Machine-learning estimates, not calculations

| formula | system | method | association energy for Ba<sub>Hf</sub><sup>2-</sup> + Cd<sub>Hf</sub><sup>2-</sup> → (Ba<sub>Hf</sub>-Cd<sub>Hf</sub>)<sup>4-</sup> (isolated defects minus complex) [eV] |
|---|---|---|---|
| baddeleyite-type HfO<sub>2</sub> | Ba<sub>Hf</sub>-Cd<sub>Hf</sub> complex | ML-HSE06 | -0.46 |